Y$_5$BC (space group No. 216), neutral boron vacancy defect, μ_B at the B-rich limit by ML-DFT (r2SCAN) -> E$_{form}$ 1.1 eV
Y3Ni7Zn2 (space group R-3m) by ML-DFT (r2SCAN) -> predicted E$_g$ 0.0 eV
Hf4TaN5 (space group R-3m), (10-14) surface by ML-DFT (r2SCAN) -> work function Φ 2.6 eV
Al4Ge (space group I4/m) by ML-DFT (r2SCAN) -> ρ(300 K) 6 uOhm cm
ordered Mg$_{0.75}$Cd$_{0.25}$Po (space group No. 139) by ML-hybrid DFT (HSE06) -> predicted E$_g$ 0.0 eV
CdAl$_2$S$_4$ (cadmium aluminum sulfide) (space group No. 63), (001)-oriented surface, from the bulk band edges by ML-r2SCAN+rVV10 -> IP 6.4 eV
SrZn$_2$AlGe (space group No. 107), (110)-oriented surface by ML-RPBE -> ΔE$_{ads}$(CO) at the RPBE level -0.5 eV
Zn$_2$NiO$_4$ (space group No. 91) by ML-DFT (r2SCAN) -> shear modulus of elasticity 71 GPa